Estimated by a model fitted to DFT

With ML-estimated HSE06, we obtain for a nearest-neighbor pair of a scandium atom occupying a gallium site and a calcium atom occupying a gallium site in wurtzite GaN a pair binding energy at total charge -1 of 0 eV. Calculations on a complex of interstitial F and an extra Mn atom between lattice sites at nearest-neighbour separation in 4H-SiC with surrogate HSE06 yield a pair binding energy at total charge +1 of 1.62 eV. With estimated HSE06, we obtain for one Cr atom in an interstitial position adjacent to a single Al atom replacing Hf in polar orthorhombic HfO2 a binding energy (attraction positive) for Al_Hf(-1) + Cr_i(+4) → Al_Hf–Cr_i(+3) of 2.21 eV. With ML-estimated HSE06, we obtain for the nearest-neighbour configuration of Cd occupying one Al site and the Ge-on-Al substitution in α-Al2O3 a defect-pair binding energy for Cd_Al(0) + Ge_Al(+1) → Cd_Al–Ge_Al(+1) of 0.14 eV. With ML-predicted HSE06, we obtain for Cd on Ga's site next to Sn on Ga's site in β-Ga2O3 a binding energy of the neutral pair of 3.71 eV.